Estimates, from a fitted model

# ML-estimated dielectric constant ε_∞
In2CoSe4 7.4
SbP 23.7
NaLaGeSe4 6.0
Br0.1675Cl0.5025Se2 6.2
LiGd2RuO5 5.2
MnBi0.33Ru1.67S4 14.1
Cr0.1La0.9InO3 4.25
PrOF 3.44
KTeCN 3.66
Sr2H2Se2O9 2.79
HoYS3 6.4
Sr2Ca2Fe12O22 5.1
Cd0.87Zn0.13O 5.1
Pm-3m Cu3MgP2O9 3.18
MgNiV2Se7 12.2
PrEuCd2As3 14.2
CdSb2 16.7
RbLi8In3P6 7.3
Ce0.74Mn7.26O12 6.8
Zn0.1Ca0.9S 4.65
K3Mg2F7 1.90
Al0.84In0.16N 4.45
Pb0.89Sn0.11Te 34.0
Ge0.94P0.06 16.0
RbLi2LaWO6 3.73
SeF4 2.45
Co2O3 8.2
S0.5Bi0.5Sb0.15 19.6